Machine-learning estimates for materials that may not exist (not calculations).

SiGe(110) on a rhombohedral Al2O3(11-23) substrate, coincidence cell 2 by ML-r2SCAN+rVV10 (remark: this method failed a lab check) → work per unit area to separate the interface into two free surfaces 1.32 J m⁻²
PrHg(100) on an InP(100) substrate, coincidence cell 2 by ML-r2SCAN+rVV10 (remark: this method failed a lab check) → work per unit area to separate the interface into two free surfaces 2.78 J m⁻²
KMgF3(100) on a BaSrTi2O6(100) [perovskite (110)] substrate by ML-r2SCAN+rVV10 (remark: this method failed a lab check) → work per unit area to separate the interface into two free surfaces 1.06 J m⁻²
Pm-3m VIr3(111) on I41/amd YVO4(100) by ML-r2SCAN+rVV10 (remark: this method failed a lab check) → work per unit area to separate the interface into two free surfaces 1.45 J m⁻²
In(110) on a ScAl3C3(0001) substrate by ML-r2SCAN+rVV10 (remark: this method failed a lab check) → work per unit area to separate the interface into two free surfaces 1.72 J m⁻²
cubic HfO2(111) on a Pd3B(010) substrate, coincidence cell 3 by ML-r2SCAN+rVV10 (remark: this method failed a lab check) → work per unit area to separate the interface into two free surfaces 1.26 J m⁻²
I41/amd TiO2(101) on Pnma YScO3(001) by ML-r2SCAN+rVV10 (remark: this method failed a lab check) → work per unit area to separate the interface into two free surfaces 1.91 J m⁻²
RuSb2(010) on a cubic C(111) substrate by ML-r2SCAN+rVV10 (remark: this method failed a lab check) → work per unit area to separate the interface into two free surfaces 3.11 J m⁻²
YCu5(0001) on a RbSmS2(0001) substrate by ML-r2SCAN+rVV10 (remark: this method failed a lab check) → work per unit area to separate the interface into two free surfaces 0.30 J m⁻²
Hf3Si2(111) on a PtS(110) substrate by ML-r2SCAN+rVV10 (remark: this method failed a lab check) → work per unit area to separate the interface into two free surfaces 3.50 J m⁻²
SrTiO3(100) on a cubic ZnS(110) substrate by ML-r2SCAN+rVV10 (remark: this method failed a lab check) → work per unit area to separate the interface into two free surfaces 0.68 J m⁻²
PdCoO2(0001) on a hexagonal Si3N4(10-10) substrate by ML-r2SCAN+rVV10 (remark: this method failed a lab check) → work per unit area to separate the interface into two free surfaces 3.54 J m⁻²
SrO2(001) on a Mo2N(001) substrate by ML-r2SCAN+rVV10 (remark: this method failed a lab check) → work per unit area to separate the interface into two free surfaces 3.93 J m⁻²
InPO4(011) on a TiSb2(110) substrate by ML-r2SCAN+rVV10 (remark: this method failed a lab check) → work per unit area to separate the interface into two free surfaces 1.53 J m⁻²
cubic C(111) on an InP(110) substrate by ML-r2SCAN+rVV10 (remark: this method failed a lab check) → work per unit area to separate the interface into two free surfaces 2.99 J m⁻²
MoP(10-10) on a TiSi2(111) (Fddd) substrate by ML-r2SCAN+rVV10 (remark: this method failed a lab check) → work per unit area to separate the interface into two free surfaces 2.17 J m⁻²
P63/mmc Re(0001) on Fm-3m ZrC(100), fit 2 by ML-r2SCAN+rVV10 (remark: this method failed a lab check) → work per unit area to separate the interface into two free surfaces 3.55 J m⁻²
TaSe3(10-1) on a ZnTiO3(0001) substrate by ML-r2SCAN+rVV10 (remark: this method failed a lab check) → work per unit area to separate the interface into two free surfaces 0.39 J m⁻²
SrSn(010) on a HgCdTe2(001) [zincblende (100)] substrate by ML-r2SCAN+rVV10 (remark: this method failed a lab check) → work per unit area to separate the interface into two free surfaces 0.90 J m⁻²
NiSi2(111) on a BaHBr(001) substrate by ML-r2SCAN+rVV10 (remark: this method failed a lab check) → work per unit area to separate the interface into two free surfaces 0.29 J m⁻²
Fm-3m TiC(100) on P21/c LaVO4(001) by ML-r2SCAN+rVV10 (remark: this method failed a lab check) → work per unit area to separate the interface into two free surfaces 0.80 J m⁻²
Pt(111) on a CaZrO3(010) substrate, coincidence cell 2 by ML-r2SCAN+rVV10 (remark: this method failed a lab check) → work per unit area to separate the interface into two free surfaces 1.69 J m⁻²
YF3(010) on a MnBi(10-11) substrate by ML-r2SCAN+rVV10 (remark: this method failed a lab check) → work per unit area to separate the interface into two free surfaces 0.55 J m⁻²
BaO2H2(10-1) on a SrAg5(10-10) substrate by ML-r2SCAN+rVV10 (remark: this method failed a lab check) → work per unit area to separate the interface into two free surfaces 1.03 J m⁻²
AlB2-type YSi2(10-11) on a ScN(100) substrate by ML-r2SCAN+rVV10 (remark: this method failed a lab check) → work per unit area to separate the interface into two free surfaces 1.17 J m⁻²
Ho2O2Se(0001) on a trigonal SiO2(10-10) substrate by ML-r2SCAN+rVV10 (remark: this method failed a lab check) → work per unit area to separate the interface into two free surfaces 2.83 J m⁻²
Fm-3m LiI(110) on P-3m1 SnSe2(0001) by ML-r2SCAN+rVV10 (remark: this method failed a lab check) → work per unit area to separate the interface into two free surfaces 0.21 J m⁻²
BaAg2(121) on a CdO(100) substrate by ML-r2SCAN+rVV10 (remark: this method failed a lab check) → work per unit area to separate the interface into two free surfaces 1.29 J m⁻²
CuGaTe2(110) on a SrBiO3(010) substrate by ML-r2SCAN+rVV10 (remark: this method failed a lab check) → work per unit area to separate the interface into two free surfaces 1.21 J m⁻²
FeCo(110) on an AlAs(110) substrate by ML-r2SCAN+rVV10 (remark: this method failed a lab check) → work per unit area to separate the interface into two free surfaces 2.38 J m⁻²
P63/mcm Sc5Si3(10-10) on I-42d CuInS2(101) by ML-r2SCAN+rVV10 (remark: this method failed a lab check) → work per unit area to separate the interface into two free surfaces 2.71 J m⁻²
TeO3(11-20) on a RbLuS2(10-14) substrate by ML-r2SCAN+rVV10 (remark: this method failed a lab check) → work per unit area to separate the interface into two free surfaces 1.58 J m⁻²